Estimates, from a fitted model

For each compound: ML-estimated volume per atom [Å³ per atom]; ML-estimated formation enthalpy [eV/atom]
Sr4Zn3Br2O8 is 15.89 -2.3
Au4Zn11(PCl4)4 is 23.7 -0.9
Ag2Zn0.4Co0.6AlF7 is 12.70 -2.5
Ge5H6C4N2Cl10 is 19.50 -0.49
Li7Al2 is 17.90 -0.11
Pd2CS3NF11 is 15.29 -1.4
SbSe is 27.4 -0.23
K6Zn2AgBr11 is 32.5 -1.6
NaV15BrClO28 is 11.61 -2.5
LiV2CrO7 is 11.82 -2.4
Mo2Cl5O4 is 22.0 -1.4
ZrPt2 is 17.01 -1.0
Rb2FeCuF7 is 15.14 -2.6
AlGeF6 is 12.09 -3.2
PSe3N2F15 is 15.10 -1.7
LiFeMoClS4 is 21.9 -0.9
Sr3NdRu2O9 is 13.67 -2.5
MnMoH8C2N2O4 is 9.93 -0.9
NaTmV4O12 is 13.53 -2.6
Mg1.028Mn0.964Ca0.006Fe0.002Si0.2Ge0.8O4 is 11.33 -2.5
Gd5Cs3Cl is 46.7 -0.41
Rb2Sr7B6F34 is 13.68 -3.7
Rb4LiH3Mo4O16 is 16.58 -2.0
Nb2Ni3S8 is 17.92 -0.8